ML-r2SCAN with HSE06 band edges predicts that the interface between V$_2$C and CdTe(110) (remark: this method failed a lab check) has an n-SBH of -0.08 eV.